Approximate values from a learned model for real and hypothetical materials (not simulated directly):

Calculations on InGeO3 (C2/m) with ML-r2SCAN yield a hole effective mass m$_h$* of 1.5 m_e.
With ML-r2SCAN, we obtain for amorphous Ni$_{0.65}$Ir$_{0.33}$Ca$_{0.02}$ alloy (remark: a learned potential made the glass; the modulus is about 15% above a fully relaxed glass's) an elastic modulus (E) of 145 GPa.
Calculations on the alumina/TiSn interface with ML-r2SCAN (remark: a learned potential made the glass; this method failed a lab check) yield a metal gate effective work function of 4.1 eV.
Calculations on AcCu$_2$In$_3$ (Pc) with ML-r2SCAN yield a predicted energy gap of 0.0 eV.